Neural-network predictions for real and hypothetical materials.

Calculations on tetragonal ZrTcO<sub>4</sub> (P-42<sub>1</sub>m) with ML-r2SCANh yield a ΔH<sub>f</sub> of -2.7 eV per atom.
Calculations on glassy S<sub>42</sub>Si<sub>33</sub>Te<sub>25</sub> with ML-r2SCAN+rVV10 (remark: a learned potential made the glass) yield a dens. of 2.8 g/cm³.
Calculations on glassy Si<sub>0.84</sub>Zr<sub>0.16</sub>O<sub>0.62</sub>N<sub>0.92</sub> with ML-r2SCAN+rVV10 (remark: a learned potential made the glass) yield a formation energy of -1.8 eV per atom.
Calculations on a germanium-on-arsenic substitution (Ge<sub>As</sub>) in monoclinic Be<sub>2</sub>Si<sub>2</sub>AsN<sub>3</sub> (C2) with ML-r2SCAN with HSE06 band edges (remark: further charges may be stable) yield a (0/-1) acceptor level above the valence band of 1.4 eV.